Compound & Theory & Remark & Electron barrier height [eV] \\
\hline
YAu deposited on AlN(10-10) & ML-r2SCAN with HSE06 band edges & this method failed a lab check & 2.58 \\